Neural-network predictions for known or invented materials (not simulated directly):

With ML-r2SCAN+rVV10, we obtain for SnPb3Se4S [P-1] a Θ_D of 163 K.
With ML-r2SCAN+SOC, we obtain for ScCuCaTeS2 [#63] a magnitude of the conduction-band spin splitting of 0.0 meV.
Calculations on Ga4CdBaO8 [#187] with ML-r²SCAN yield an effective mass of conduction electrons within the a–b plane of 0.29 m_e.
With ML-r²SCAN, we obtain for Sr4SiAs4 [#137] an effective hole mass along the crystallographic c axis of 1.81 m_e.
With ML-r2SCAN+rVV10 and r2SCAN, we obtain for LiAgAt2 [P3m1] a magnitude of d_h of 1.45 pC/N.
With ML-r2SCAN and r2SCAN+rVV10, we obtain for SnSr4S5 [#79] a highest polar LO phonon frequency of 286 cm-1.
Calculations on MnCdGeO4 [#62] with ML-PBEsol+U yield an I_IR of the strongest band of 613 km/mol.
Calculations on Tl2BeMo2O8 [R-3m] with ML-r²SCAN yield a m_h (∥ ab) of 2.32 m_e.